Machine-learning estimates for real and hypothetical materials (not simulated directly)

Within ML-DFT (r2SCAN), FrFe(CO3)2 (space group Pm) is found to have a hole mass of 3 m_0.
In2SnSeO7 (space group P-1) was studied in ML-r2SCAN+rVV10, where its hole mass equals 4 m_0.
Cs6Po2O (space group Pmmn) was studied in ML-r2SCAN+rVV10, where its hole mass equals 4 m_0.
Within ML-r2SCAN+rVV10, C9H13Br2CoNS2 (space group #2) is found to have a hole mass of 18 m_0.